formula, symmetry, theory, remark, estimated E_gap [eV]
FrHoSe2, R-3m, ML-GW (G0W0@r²SCAN), 4f levels left out, 3.26
ordered As2Se1.5S1.5, "Pmc21, No. 26", ML-DD-r²SCANH with spin-orbit coupling, -, 1.19
LaGeTe3, "R-3, No. 148", ML-G0W0 with spin-orbit coupling, -, 1.61
Bi2NiO5, "Cmcm, No. 63", ML-HSE, -, 0.00
ordered Sc2SnTe0.5S0.5, "R3m, No. 160", ML-HSE, -, 0.00
CuPdSe2, P42/mmc, ML-HSE, -, 0.00
ordered ZnMo0.5W0.5O4, "Pnma, No. 62", ML-GW (G0W0@HSE06), -, 5.46
C6Li16F6N4O4Se, P-1, ML-HSE, -, 4.09